{"formula": "Sb2S3", "sg": "P212121", "xc": "ML-HSE06 hybrid DFT", "estimated least direct gap with spin-orbit coupling [eV]": 2.1}
{"formula": "Li12Sb4Se3S9", "sg": "P212121", "xc": "ML-HSE06 hybrid DFT", "estimated least direct gap with spin-orbit coupling [eV]": 2.7}